ML estimates for possibly hypothetical materials

When Zn4P6N12Se (space group I-4) is calculated with ML-DFT (r2SCAN), the largest longitudinal d is 1 pC/N.
We ran ML-DFT (r2SCAN) on La6ZnGe2Se14 (space group P3, No. 143) and found that its largest longitudinal d is 15 pC/N.
When Tl2V5O13 (space group I4mm, No. 107) is calculated with ML-r2SCAN+U and HSE06, the largest longitudinal d is 11 pC/N.
We ran ML-DFT (r2SCAN) on Ge2IF3 (space group C2221, No. 20) and found that its largest longitudinal d is 5 pC/N.
We ran ML-DFT (r2SCAN) on Sr2Ag2PoSF2 (space group P4mm, No. 99) and found that its largest longitudinal d is 1 pC/N.
We ran ML-r2SCAN+rVV10 and r2SCAN on CaSnTe2 (space group Pm, No. 6) and found that its largest longitudinal d is 32 pC/N.
When Mg2AlSbN4 (space group Pmn21) is calculated with ML-DFT (r2SCAN), the largest longitudinal d is 7 pC/N.
When TeO3 (space group Pna21) is calculated with ML-DFT (r2SCAN), the largest longitudinal d is 2 pC/N.
We ran ML-DFT (r2SCAN) on Sr2Ag2SSeF2 (space group P4mm, No. 99) and found that its largest longitudinal d is 1 pC/N.
We ran ML-r2SCAN and HSE06 on MgBe3Zn16S20 (space group Pmc21) and found that its largest longitudinal d is 1 pC/N.
When MgZn4O5 (space group C2, No. 5) is calculated with ML-DFT (r2SCAN), the largest longitudinal d is 10 pC/N.
When CsSi3 (space group I-4m2, No. 119) is calculated with ML-DFT (r2SCAN), the largest longitudinal d is 1 pC/N.
We ran ML-DFT (r2SCAN) on Zn2Sc2O5 (space group R3m, No. 160) and found that its largest longitudinal d is 1 pC/N.
We ran ML-r2SCAN+rVV10 and r2SCAN on ZnP2Se6 (space group C2, No. 5) and found that its largest longitudinal d is 3 pC/N.
When BaLi2SiSe3S (space group Pm, No. 6) is calculated with ML-r2SCAN+rVV10 and r2SCAN, the largest longitudinal d is 5 pC/N.
When Ba2Zn3P4Se10 (space group Pca21, No. 29) is calculated with ML-DFT (r2SCAN), the largest longitudinal d is 3 pC/N.
We ran ML-DFT (r2SCAN) on Be2Li2TeSeF2 (space group P4mm, No. 99) and found that its largest longitudinal d is 4 pC/N.
We ran ML-r2SCAN+U and HSE06 on Ba3CoAl8O16 (space group P-4m2, No. 115) and found that its largest longitudinal d is 3 pC/N.
We ran ML-r2SCAN+rVV10 and r2SCAN on BaSb (space group P-62m, No. 189) and found that its largest longitudinal d is 2 pC/N.
We ran ML-DFT (r2SCAN) on Mg2CdBa2S5 (space group I-4m2, No. 119) and found that its largest longitudinal d is 7 pC/N.
When CuMn2AlSe4 (space group I-42m) is calculated with ML-r2SCAN+rVV10 and HSE06, the largest longitudinal d is 3 pC/N.
We ran ML-r2SCAN+rVV10 and r2SCAN on Al2Te2S (space group Imm2, No. 44) and found that its largest longitudinal d is 6 pC/N.
When Zn4SnPbS6 (space group P3m1, No. 156) is calculated with ML-r2SCAN and HSE06, the largest longitudinal d is 15 pC/N.
When Zn3ZrO7 (space group C2221, No. 20) is calculated with ML-r2SCAN and HSE06, the largest longitudinal d is 3 pC/N.